Predictions of a model fitted to DFT for real and hypothetical materials (not first-principles results).

| Compound | Space group | System | Method | Antisite pair formation energy (nearby sites) [eV] |
|---|---|---|---|---|
| Hg4IrO6 | R-3c | Hg and Ir on each other's sites, charge: 0 | ML-r²SCAN | 2.14 |
| monoclinic Bi3 La1 Se6 | P2_1/m | Bi–La antisite pair, charge: 0 | ML-r2SCAN+rVV10 | 0.16 |
| ScRuGe | P-62m | Ru and Sc on each other's sites, charge: 0 | ML-r²SCAN | 2.90 |
| SrTe | F-43m | Sr and Te on each other's sites, charge: 0 | ML-r²SCAN | 5.99 |
| SrPdIn | P-62m | Sr and Pd on each other's sites, charge: 0 | ML-r²SCAN | 2.25 |
| CoGe7 | R32 | Ge and Co on each other's sites, charge: 0 | ML-r²SCAN | 2.28 |
| monoclinic Sc3 Se1 Te1 | P2_1/m | Te–Sc antisite pair, charge: 0 | ML-r²SCAN | 3.71 |
| Sr2SnO4 | Pna21 | Sn and Sr on each other's sites, charge: 0 | ML-r²SCAN | 3.48 |